ML-r2SCAN+rVV10 gives orthorhombic BiLiS2 [No. 72] an effective mass of electrons of 0.269 mₑ.
ML-DFT (r2SCAN) gives tetragonal KNb3O10Ra2 [No. 123] a predicted electronic band gap of 1.87 eV.
an ML model of a learned potential gives amorphous Si67Al26La7 oxynitride with 36% N a mass per unit volume of 3.06 g cm⁻³.
ML-DFT (r2SCAN) predicts that tetragonal Al21Cu6NiRh2(103) surface [No. 128] has a surface formation energy of 1.42 J/m^2.
ML-DFT (r2SCAN) predicts that crystalline HfZrC2 on amorphous Al2O3 (remark: a learned potential made the glass; this method failed a lab check) has an effective work function (EWF) of 4.47 eV.
ML-DFT (r2SCAN) predicts that orthorhombic Hf3MnSb2Sc3 [No. 38] has an incompressibility of 91 GPa.
ML-DFT (r2SCAN) predicts that tetragonal Ge2N(001) surface [No. 139] has a r2SCAN Ead(CO) of -0.40 eV.
ML-DFT (r2SCAN) predicts that monoclinic BaLa2O12Sr2Ti3 [No. 14] has an effective hole mass of 3.3 mₑ.
an ML model of the study of a defect (r2SCAN, against HSE06's band edges) gives interstitial F in CdInSbTe [R3m] (remark: further charges may be stable) a defect formation energy (DFE) with EF at the center of the band gap, under defect-favoring growth conditions of 0.88 eV.
ML-DFT (r2SCAN) gives melt-quenched amorphous TiBaOx (Ti:Ba = 68:32) (remark: a learned potential made the glass) a zero-frequency dielectric constant of 20.0.
ML-r2SCAN+rVV10 with HSE06 band edges gives Fd-3m YIr2(100) on Pmn21 Cu2HgSiSe4(110) (remark: this method failed a lab check) a Schottky barrier to the conduction band of 0.18 eV.
ML-r2SCAN+rVV10 predicts that a film of YSe(100) [Fm-3m] on Sr2Ta2O7(010) [Cmcm] (remark: this method failed a lab check) has an interface separation energy of 1.05 J/m^2.
ML-DFT (r2SCAN) predicts that melt-quenched amorphous Ge–Te–S (46 at.% Ge, 34 at.% Te and 20 at.% S) (remark: a learned potential made the glass) has a zero-frequency dielectric constant of 24.8.
ML-r2SCAN+U predicts that hexagonal Ba2CrNbO6 [No. 194] has an effective hole mass of 6.8 mₑ.
ML-hybrid DFT (HSE06) gives hexagonal BiCl3InO13 [No. 176] a predicted electronic band gap of 0.04 eV.
ML-DFT (r2SCAN) predicts that the (11-1) surface of Na2Ta3S6 [Cc] has a workfunction of 4.00 eV.